Estimated by a model fitted to DFT

According to estimated r2SCAN+rVV10, an YSi2(11-20) [P6/mmm]/Nb3Si2(100) [P4/mbm] stack has an ideal work of separation (W_sep) of 2.6 J/m².
According to estimated r2SCAN+rVV10, Pnma PtSi(011) on I4/mmm SnF4(001) (remark: this method failed a lab check: work of separation) has an ideal work of separation (W_sep) of 1.1 J/m².
At the estimated r2SCAN+rVV10 level, Im-3m Nb(110) on Cmcm YSi(001) shows an ideal work of separation (W_sep) of 2.8 J/m².
At the estimated r2SCAN+rVV10 level, P63/mmc NbSe2(0001) on Pm-3m TiRe(100) shows an ideal work of separation (W_sep) of 2.6 J/m².
According to estimated r2SCAN+rVV10, I4/mmm Pt2Si(100) on P6/mmm LaCu2(10-11) has an ideal work of separation (W_sep) of 3 J/m².
According to estimated r2SCAN+rVV10, a BP(110) [F-43m]/Ca3SiO(100) [Pnma] stack has an ideal work of separation (W_sep) of 1.2 J/m².
At the estimated r2SCAN+rVV10 level, P6222 TaGe2(10-11) on P-6m2 MoP(10-11) shows an ideal work of separation (W_sep) of 3 J/m².
At the estimated r2SCAN+rVV10 level, a Ru(0001) [P63/mmc]/Li3Sb(111) [Fm-3m] stack (remark: this method failed a lab check: work of separation) shows an ideal work of separation (W_sep) of 1.8 J/m².
According to estimated r2SCAN+rVV10, a BN(0001) [P63/mmc]/K2SO4(100) [Pnma] stack has an ideal work of separation (W_sep) of 0.2 J/m².
At the estimated r2SCAN+rVV10 level, Cmcm TiSi2(001) on Pbam Y4C5(110) shows an ideal work of separation (W_sep) of 2.3 J/m².
According to estimated r2SCAN+rVV10, a Pa(110) [I4/mmm]/ZrMo2(110) [Fd-3m] stack has an ideal work of separation (W_sep) of 4.2 J/m².
According to estimated r2SCAN+rVV10, a Ba3P2O8(0001) [R-3m]/BiGaO3(010) [Pcca] stack has an ideal work of separation (W_sep) of 0.6 J/m².
According to estimated r2SCAN+rVV10, a Ni3S2(01-12) [R32]/P(010) [Cmce] stack (remark: this method failed a lab check: work of separation) has an ideal work of separation (W_sep) of 2 J/m².
At the estimated r2SCAN+rVV10 level, Ni(111) bonded to LiYF4(112) (remark: this method failed a lab check: a work of adhesion's change between two substrates) shows a separation work of 0.6 J/m².
According to estimated r2SCAN+rVV10, an AlP(100) [F-43m]/ZnGa2Se4(100) [I-4] stack has an ideal work of separation (W_sep) of 1 J/m².
At the estimated r2SCAN+rVV10 level, P63/mmc WS2(0001) on Fm-3m SnF3(111) shows an ideal work of separation (W_sep) of 0.1 J/m².
At the estimated r2SCAN+rVV10 level, Fm-3m NiSi2(111) on P63mc ZnO(10-10) (remark: this method failed a lab check: work of separation) shows an ideal work of separation (W_sep) of 1.8 J/m².